Machine-learning estimates, not calculations

Q: What does ML-estimated HSE06 give for the first-neighbour pair formed by N substituting for O and a single Sc atom replacing Hf in monoclinic HfO2?
A: The pair binding energy at total charge -2 is -0.4 eV.